Values estimated by a neural network for materials that may not exist.

bilayer PtTeI2 | ML-r²SCAN+rVV10 (remark: this method failed a lab check) | work of separation W_sep 0.291 J m⁻²
bilayer AgSe | ML-r²SCAN+rVV10 (remark: this method failed a lab check) | work of separation W_sep 0.383 J m⁻²
bilayer YTe2Se | ML-r²SCAN+rVV10 (remark: this method failed a lab check) | work of separation W_sep 0.387 J m⁻²
bilayer In2SeBr2 | ML-r²SCAN+rVV10 (remark: this method failed a lab check) | work of separation W_sep 0.199 J m⁻²
bilayer LaCl(OH)2 | ML-r²SCAN+rVV10 (remark: this method failed a lab check) | work of separation W_sep 0.666 J m⁻²
bilayer Ta2Se3 | ML-r²SCAN+rVV10 (remark: this method failed a lab check) | work of separation W_sep 0.356 J m⁻²
bilayer Fe2S2O9 | ML-r²SCAN+rVV10 (remark: this method failed a lab check) | work of separation W_sep 0.342 J m⁻²
bilayer Ta2AgF12 | ML-r²SCAN+rVV10 (remark: this method failed a lab check) | work of separation W_sep 0.259 J m⁻²
bilayer PSe2O5(OH) | ML-r²SCAN+rVV10 (remark: this method failed a lab check) | work of separation W_sep 0.236 J m⁻²
bilayer TiTeS | ML-r²SCAN+rVV10 (remark: this method failed a lab check) | work of separation W_sep 0.319 J m⁻²
bilayer AgIO3 | ML-r²SCAN+rVV10 (remark: this method failed a lab check) | work of separation W_sep 0.739 J m⁻²
bilayer Mg3In2S6 | ML-r²SCAN+rVV10 (remark: this method failed a lab check) | work of separation W_sep 0.342 J m⁻²
bilayer ZrBr3 | ML-r²SCAN+rVV10 (remark: this method failed a lab check) | work of separation W_sep 0.207 J m⁻²
bilayer MgC4N2H8O4 | ML-r²SCAN+rVV10 (remark: this method failed a lab check) | work of separation W_sep 0.432 J m⁻²
bilayer Bi2Te3 | ML-r²SCAN+rVV10 (remark: this method failed a lab check) | work of separation W_sep 0.301 J m⁻²
bilayer BiS2 | ML-r²SCAN+rVV10 (remark: this method failed a lab check) | work of separation W_sep 0.374 J m⁻²